RhPdSn6 (C2/m) by ML-DFT (r2SCAN) => volume per atom 24.1 Å^3/atom
AgCaSb (No. 164) by ML-r2SCAN+rVV10 => bulk modulus 50 GPa
Rh₂Sr₂Si (No. 12) by ML-DFT (r2SCAN) => imaginary part of the dielectric constant due to interband transitions at 3 eV 9.7
Nb₅CaC₉ (No. 15) by ML-DFT (r2SCAN) => bare conduction-electron plasma energy Ep 2.70 eV
Ag2MgGeTe3S (Cm) by ML-r2SCAN with spin–orbit coupling => spin-splitting coefficient αCB 0.8105 eV Å
SnCoGa5 (P4/mmm) by ML-DFT (r2SCAN) => largest principal plasma frequency 6.40 eV
Cs6Ca2Ag3Sn3SbPt4 (P-4m2) by ML-DFT (r2SCAN) => N(EF) 0.339 per eV per atom
PdMg₂La (No. 63) by ML-DFT (r2SCAN) => reflectivity at 450 nm 58.8 %